Estimated by a model fitted to DFT

Formula; Functional; Remark; Interfacial work of separation [J m⁻²]
Pnma Ni3B(001) covered by I-4 Ni3P(101); ML-predicted r2SCAN+rVV10; -; 4.1
P42/mnm RuO2(110) on I4/m Nb5Se4(110); ML-predicted r2SCAN+rVV10; -; 1.7
Pnma LaRhO3(100) covered by Fm-3m Rh2P(110); ML-predicted r2SCAN+rVV10; this method failed a lab check: work of separation; 2.1
Pmmn CuTe(001) covered by Fm-3m ThN(111); ML-predicted r2SCAN+rVV10; -; 1.9
I4/mmm Li2CN2(101) covered by Pm-3m VRh3(100); ML-predicted r2SCAN+rVV10; this method failed a lab check: work of separation; 0.8
P42/mnm TiO2(100) covered by I4/mcm CoSn2(110); ML-predicted r2SCAN+rVV10; this method failed a lab check: work of separation; 0.5
Fm-3m AgBr(110) covered by P21/c MoO2(100); ML-predicted r2SCAN+rVV10; this method failed a lab check: work of separation; 0.7
P63/mmc Ti3Al(20-21) covered by Fm-3m Pd(100); ML-predicted r2SCAN+rVV10; -; 5.7
R-3m Bi2GeTe4(0001) covered by P63/mmc AuSn(10-10); ML-predicted r2SCAN+rVV10; this method failed a lab check: work of separation; 0.4
Fm-3m Co2MnGa(111) covered by P-3m1 Ag2F(10-10); ML-predicted r2SCAN+rVV10; -; 2.4
Pnnm Zr2Se(010) covered by Fm-3m Cu(111); ML-predicted r2SCAN+rVV10; -; 2.8
AgMg(110) on V2C(111) (ζ-Fe2N structure); ML-predicted r2SCAN+rVV10; this method has passed no lab check, and failed one on pairs that react; 2.3
P4/mmm CuAu(110) covered by C2/m TaSb2(001); ML-predicted r2SCAN+rVV10; -; 2.8
P-43n Ag3PO4(100) covered by Ima2 Ba2In2O5(100); ML-predicted r2SCAN+rVV10; -; 2.1
P63mc GaN(11-20) covered by P42/mnm IrO2(100); ML-predicted r2SCAN+rVV10; this method failed a lab check: work of separation; 2.2
I4/mcm W5Si3(100) covered by P4132 Nb3Al2C(100); ML-predicted r2SCAN+rVV10; -; 3.3